Source of all values: a machine-learned model estimating the named method's output, not calculations or measurements. Some random noise has been added.

Here the interfacial segregation energy (energy at the preferred interface site, taking the semiconductor interior as zero) for an interface between Ti5Si3 and Ge(100) containing an extra Co atom between lattice sites (remark: an idealized interface) is given by surrogate r2SCAN as -3.0 eV.
The binding energy (positive if they attract) (between neutral defects) obtained with surrogate HSE06 for the (V_N + Mo_Al) complex in wurtzite aluminum nitride (P6_3mc) is 0.9 eV.
The table lists the surrogate HSE06 E_bind (neutral defects, positive means attraction) for C(S)–W(i) in 2H-molybdenum disulfide as 3.25 eV.
The table lists the surrogate HSE06 complex binding energy (energy released on pairing) for neutral defects for a platinum interstitial defect adjacent to a native titanium interstitial in tetragonal STO as 1.06 eV.
Entry for Bi at a site normally held by Si at the interface that SiGe(110) forms with Tm (remark: an idealized interface): surrogate r2SCAN segregation energy (negative when the best interface site is more stable than a site inside the semiconductor) = -1.88 eV.
The surrogate HSE06 functional places the association energy for neutral defects (energy released on pairing) for the Hf-Ta pair (Hf_Si–Ta_Si) in silicon at about 2.4 eV.
Turning to a layer of Mo(110) on a substrate of Nb2O5(111) with 1 ML of C sandwiched between them (remark: this method failed a lab check: a work of adhesion's change between two substrates), the surrogate r2SCAN+rVV10 work of separation amounts to 0.65 J m⁻².
This section concerns Br on Ge's site next to Sn on Ge's site in diamond-cubic Ge (Fd-3m), whose binding energy (positive if they attract) (between neutral defects) in surrogate HSE06 is about 0.9 eV.
System: the Be(0001)/Ti-terminated TiB2(0001) stack with an amount of Cl equivalent to 0.14 ML between the layers (remark: this method has passed no lab check, and failed one on pairs that react); functional: surrogate r2SCAN+rVV10; interfacial work of separation (both surfaces relaxed, impurity retained by the one that binds it more strongly): about 1.2 J m⁻².
The surrogate r2SCAN segregation energy (minimum dopant energy over interface sites minus its energy within the semiconductor) for the a-SiO2/Si(100) interface with substitutional As (remark: an idealized interface; a learned potential made the glass) is -0.3 eV.
The short answer is that the surrogate HSE06 association energy (positive means attraction) for neutral pair from neutral constituents for the O–Nb complex (O_i–Nb_i) in θ-Al2O3 (C2/m) is 5.5 eV.
Method: surrogate r2SCAN; property: bulk-to-interface transfer energy (dopant energy at the best interface site minus that in the semiconductor); structure: an interstitial vanadium atom at the interface that Si(110) forms with W (remark: an idealized interface); value: -1.9 eV.
The surrogate HSE06 pairing energy (neutral defects, positive if bound) for substitutional Ni adjacent to Ag in an interstitial position (Ni_Ge–Ag_i) in α-Ge is 1.3 eV.
Method: surrogate r2SCAN; property: segregation energy (negative when the best interface site is more stable than a site inside the semiconductor); structure: the Zn interstitial at the Si(110) face beneath a layer of HfW2 (remark: an idealized interface); value: -1.6 eV.
Note on the Au(111)/C49-structured TiSi2(001) junction incorporating P impurities at 5.1e14 cm⁻² (remark: this method has passed no lab check, and failed one on pairs that react): relaxed separation work (lower of the values for leaving the impurity on the film or on the substrate) with surrogate r2SCAN+rVV10 is about 1.3 J m⁻².
For a substitutional Fe impurity at the Ge site paired with a substitutional Cl impurity at the O site in quartz-type germania, the surrogate HSE06 pair binding energy for neutral defects (energy cost of separating the pair) is about 4.8 eV.
